These calculated values have been blurred a little, so none is exact

[approximate HSE06] gallium phosphide (GaP), Cd-Si pair (CdGa–SiGa): E_bind for Fermi energy at the valence band edge (isolated defects minus complex) = 0.28 eV
[approximate HSE06] wurtzite GaN [P63mc], Ca on Ga's site next to Zn on Ga's site: E_bind for (Ca_Ga–Zn_Ga)′ formed from Ca_Ga^{×} + Zn_Ga′ (isolated defects minus complex) = 0.31 eV